Predictions of a model fitted to DFT for known or invented materials

With ML-r2SCAN with HSE06 band edges, we obtain for a vanadium substitutional on silicon in β-silicon triboride (remark: further charges may be stable) a transition level above valence band (+1/0) of 0.8 eV. With ML-HSE06, we obtain for a rubidium interstitial in Rb2Ag4S3 (C2/m) (remark: further charges may be stable) a transition level above valence band (+1/0) of 0.9 eV. With ML-HSE06, we obtain for a carbon substitutional on oxygen in Ra2PbO3 (P-3m1) (remark: further charges may be stable) a transition level above valence band (+1/0) of 2.0 eV. Calculations on Cl on O's site in V2O5 (Pmmn) with ML-r2SCAN+rVV10 with HSE06 band edges (remark: further charges may be stable) yield a transition level above valence band (+1/0) of 2.6 eV. Calculations on an arsenic substitutional on germanium in In2GeS4 (Pnma) with ML-HSE06 (remark: further charges may be stable) yield a transition level above valence band (+1/0) of 1.2 eV. Calculations on Sb on Zr's site in ZrO2 (P21/c) with ML-PBE0 (remark: further charges may be stable) yield a transition level above valence band (+1/0) of 3.8 eV. With ML-DD-RSH-CAM, we obtain for a holmium substitutional on strontium in strontium stannate (Pnma) (remark: further charges may be stable; 4f levels left out) a transition level above valence band (+1/0) of 4.8 eV. Calculations on a scandium substitutional on oxygen in Zr3SiO8 (I-42m) with ML-r2SCAN with HSE06 band edges (remark: further charges may be stable) yield a transition level above valence band (+1/0) of 4.4 eV.